Machine-learning estimates for real and hypothetical materials:

formula & symmetry & method & energy separation between the two lowest conduction bands [eV] \\
\hline
Sb$_2$S$_2$BrI & No. 99 & ML-r2SCAN+rVV10 & 0.3 \\
Cs2CuPt2S4 & Fmmm & ML-r2SCAN+rVV10 & 0.7 \\
K7La3Ti14Bi8O48 & P4mm & ML-DFT (r2SCAN) & 0.2 \\
La2Re2O7 & Fd-3m & ML-DFT (r2SCAN) & 0.1 \\
K$_2$PbRh$_2$O$_6$ & No. 44 & ML-DFT (r2SCAN) & 0.9 \\
Mg$_3$Hg$_3$Se$_2$S$_4$ & No. 2 & ML-DFT (r2SCAN) & 1.2 \\
Al$_2$Zn$_3$Se$_5$S & No. 62 & ML-r2SCAN+rVV10 & 0.4 \\
ZrThS4 & P4/mmm & ML-DFT (r2SCAN) & 0.4 \\
Na5AsS4Br2 & P1 & ML-r2SCAN+rVV10 & 1.5 \\
BiNaOTe & No. 4 & ML-DFT (r2SCAN) & 0.3 \\
Ba2Nd4Se7S & Pnma & ML-r2SCAN+rVV10 & 0.1 \\
LiScTl$_3$Cd$_2$Hg$_2$F$_{15}$ & No. 1 & ML-DFT (r2SCAN) & 1.3 \\
C$_{12}$H$_{12}$HoNaO$_{12}$ & No. 20 & ML-r2SCAN+rVV10 & 0.2 \\
KSc2TaGa6Cu2S16 & P-1 & ML-DFT (r2SCAN) & 0.1 \\
O$_{10}$H$_8$Br$_2$CdBi$_2$ & No. 50 & ML-r2SCAN+rVV10 & 0.0 \\
Na$_4$V$_2$Se$_7$ & No. 12 & ML-r2SCAN+rVV10 & 0.0 \\